{"compound": "Al2AcLaO6", "space_group": "No. 225", "method": "ML-r²SCAN", "mean lattice thermal conductivity with one isotope of each element at 300 K by the Boltzmann equation in r2SCAN [W/(m K)]": 9.6}
{"compound": "K6HgBr8", "space_group": "Fm-3m", "method": "ML-r²SCAN+rVV10", "hole mass [m_e]": 7.2}
{"compound": "Ni2Cr2O7·2H2O", "space_group": "No. 15", "method": "ML-r²SCAN", "shear modulus [GPa]": 38.4}
{"compound": "EuFe2P2O7Br2(010) slab", "space_group": "No. 59", "system": "from the bulk band edges", "method": "ML-r²SCAN+U", "ionization potential [eV]": 4.57}
{"compound": "orthorhombic BaCu4S3(011)/rhombohedral NaScO2(0001) interface", "method": "ML-r²SCAN+rVV10", "remark": "this method failed a lab check", "work of separation [J/m²]": 0.80}
{"compound": "TiHf3Li16O16", "space_group": "No. 13", "method": "ML-r²SCAN", "shear modulus [GPa]": 71}
{"compound": "Ru4MnLa", "space_group": "No. 105", "method": "ML-r²SCAN", "formation energy [eV/atom]": -0.01}
{"compound": "V(110) in contact with SiO2(111) (α-cristobalite structure)", "method": "ML-r²SCAN+rVV10", "remark": "this method failed a lab check", "work of separation [J/m²]": 1.79}
{"compound": "TaV14Mo", "space_group": "Cmmm", "method": "ML-r²SCAN", "plasma frequency [eV]": 5.11}
{"compound": "MgLi6BaO6", "space_group": "No. 36", "method": "ML-r²SCAN", "electronic permittivity": 3.23}
{"compound": "VLiPO4", "space_group": "No. 63", "method": "ML-r²SCAN+U", "remark": "without LO-TO splitting", "highest zone-center phonon [cm-1]": 1101}
{"compound": "Ir2SrP4", "space_group": "No. 139", "method": "ML-r²SCAN", "estimated band gap [eV]": 0.00}
{"compound": "W3Ru2Re15Zn10", "space_group": "No. 160", "method": "ML-r²SCAN", "estimated band gap [eV]": 0.00}
{"compound": "amorphous Al–Si–Sr–O–N (24.3 at.% Al, 12.2 at.% Si, 4.1 at.% Sr, 48.8 at.% O and 10.7 at.% N)", "method": "ML-r²SCAN", "remark": "a learned potential made the glass", "estimated gap with tail states [eV]": 3.47}
{"compound": "MgY2Si2", "space_group": "No. 127", "method": "ML-r²SCAN", "resistivity at 300 K [μΩ cm]": 32.1}
{"compound": "amorphous B41Si40P19 oxide", "method": "ML-r²SCAN+rVV10", "remark": "a learned potential made the glass", "density [g/cm³]": 2.16}